* Ag22In7La14Zn33 (space group P-4m2, #115): ML-r2SCAN meta-GGA C11 112 GPa